Formula; Symmetry; Functional; Bare plasma frequency ωpl [eV]
orthorhombic Ga4Ir2LaZr; No. 38; ML-r2SCAN; 3.92